Estimated by a model fitted to DFT

| crystal | symmetry | system | method | remark | result |
|---|---|---|---|---|---|
| HfO2 | Pca21 | Ag on Hf's site next to interstitial N | ML-predicted HSE | shallow levels aren't counted | (−/2−) double acceptor level above the valence band 2.71 eV |
| anatase titania | I4_1/amd, tetragonal | N–Na defect pair (N_{O}–Na_{i}) | ML-HSE | shallow levels aren't counted | (6+/0) transition level above the valence band 2.05 eV |
| diamond cubic elemental silicon | Fd-3m, cubic | C–Cl defect pair (C_{i}–Cl_{i}) | estimated HSE | shallow levels aren't counted | (+/0) donor level above the valence band 0.46 eV |
| monoclinic gallia | - | Ge–Mn defect pair (Ge_{Ga}–Mn_{i}) | ML-HSE | shallow levels aren't counted | (3+/2+) triple donor level above the valence band 2.21 eV |
| beta-carborundum | - | Au–B defect pair (AuC–BC) | ML-estimated HSE | shallow levels aren't counted | (+/0) donor level above the valence band 0.66 eV |
| monoclinic ZrO2 | P21/c | In on Zr's site next to Re on Zr's site | estimated HSE | shallow levels aren't counted | acceptor ionization energy (0/−) 3.9 eV |
| diamond-cubic germanium | - | O–Sb defect pair (OGe–SbGe) | ML-estimated HSE | shallow levels aren't counted | (+/−) transition level above the valence band 0.51 eV |
| rutile germanium oxide | - | C–Sb defect pair (CO–SbGe) | estimated HSE | shallow levels aren't counted | (3+/+) transition level above the valence band 1.42 eV |
| cubic yttrium(III) oxide | Ia-3, cubic | Sc–N defect pair (Sc_{Y}–N_{i}) | surrogate HSE | shallow levels aren't counted | (2+/+) double donor level above the valence band 1.77 eV |
| wurtzite GaN | P63mc | Cl on N's site next to interstitial C | estimated HSE | shallow levels aren't counted | (2+/+) double donor level above the valence band 1.59 eV |
| hexagonal boron nitride | - | Ti–vacancy defect pair (TiB–VB) | estimated HSE | shallow levels aren't counted | (−/2−) double acceptor level above the valence band 3.85 eV |
| zinc-blende Si0.5Ge0.5 | - | Se–Sn defect pair (SeSi–SnGe), long-range-ordered alloy | surrogate HSE | shallow levels aren't counted | (2+/+) double donor level above the valence band 0.47 eV |
| ordered Hf0.5Zr0.5O2 | Pc, monoclinic | S–Li defect pair (S_{O}–Li_{i}), long-range-ordered alloy | estimated HSE | shallow levels aren't counted | (5+/3+) transition level above the valence band 1.42 eV |
| 2H-molybdenum(IV) sulfide | - | Ta–Ta defect pair (TaMo–TaMo) | estimated HSE | shallow levels aren't counted | (−/2−) double acceptor level above the valence band 0.36 eV |
| θ-aluminium oxide | - | Ta–N defect pair (Ta_{Al}–N_{i}) | ML-predicted HSE | shallow levels aren't counted | (+/0) donor level above the valence band 4.75 eV |
| cubic diamond (carbon) | - | defect pair of S at a substitutional site and vanadium at a substitutional site | surrogate HSE | shallow levels aren't counted | (2+/+) double donor level above the valence band 0.99 eV |
| zinc-blende gallium(III) phosphide | F-43m, cubic | Na–O defect pair (Na_{Ga}–O_{i}) | ML-HSE | shallow levels aren't counted | (−/2−) double acceptor level above the valence band 0.78 eV |
| hafnon (hafnium orthosilicate) | - | C–Ti defect pair (CO–TiHf) | ML-estimated HSE | shallow levels aren't counted | acceptor ionization energy (0/−) 3.56 eV |
| zinc-blende gallium(III) arsenide | F-43m, cubic | Ga–Sr defect pair (GaAs–SrGa) | ML-HSE | shallow levels aren't counted | (−/2−) double acceptor level above the valence band 1.07 eV |
| hexagonal lanthanum(III) oxide | - | B–K defect pair (B_{La}–K_{i}) | estimated HSE | shallow levels aren't counted | (+/−) transition level above the valence band 4.46 eV |
| β-trisilicon tetranitride | - | Hf–P defect pair (HfSi–PSi) | ML-HSE | shallow levels aren't counted | (2−/3−) triple acceptor level above the valence band 4.89 eV |
| rutile stannic oxide | P4_2/mnm, tetragonal | Cu–H defect pair (Cu_{i}–H_{i}) | surrogate HSE | shallow levels aren't counted | (2+/0) transition level above the valence band 2.78 eV |
| C-type scandium(III) oxide | - | Ta–vacancy defect pair (TaSc–VSc) | surrogate HSE | shallow levels aren't counted | (2+/−) transition level above the valence band 1.34 eV |
| MgO | Fm-3m | Ga on Mg's site next to Te on O's site | surrogate HSE | shallow levels aren't counted | (3+/2+) triple donor level above the valence band 0.84 eV |